These calculated values have been blurred a little, so none is exact.

With the approximate r²SCAN+rVV10 with HSE06 band edges functional, the conduction band step from BiITe to GeI2 for a GeI2/BiITe heterobilayer works out to about 0.67 eV.
In approximate r²SCAN+rVV10 with HSE06 band edges, the conduction band step from ZrNCl to SnS2 associated with a SnS2/ZrNCl heterobilayer is about -0.18 eV.
Checked the approximate r²SCAN+rVV10 with HSE06 band edges conduction band step from PtTeS to MoTeS for a MoTeS/PtTeS heterobilayer and got 0.6 eV.
According to approximate r²SCAN+rVV10 with HSE06 band edges, the conduction band step from PtSSe to ZnPS3 for a ZnPS3/PtSSe heterobilayer equals 0.58 eV.
Method: approximate r²SCAN+rVV10 with HSE06 band edges; property: conduction band step from MoSe2 to WSSe; structure: a WSSe/MoSe2 heterobilayer; value: about 0.9 eV.
The entry for a BiOCl/PtSeTe heterobilayer records the approximate r²SCAN+rVV10 with HSE06 band edges conduction band step from PtSeTe to BiOCl as -1.16 eV.
Approximate r²SCAN+rVV10 with HSE06 band edges predicts the conduction band step from In2Se3-oct to BiOCl for BiOCl on In2Se3-oct to be 0.64 eV.
Q: What is the approximate r²SCAN+rVV10 with HSE06 band edges conduction band step from HfNBr to MgBr2 for a MgBr2/HfNBr heterobilayer? A: about 1.72 eV.
